# Machine-learning estimates for real and hypothetical materials (not calculations)

formula  space group  theory  total (electronic + ionic) dielectric constant
lanthanum fluoride selenide  P21/m, monoclinic  ML-r²SCAN  16.4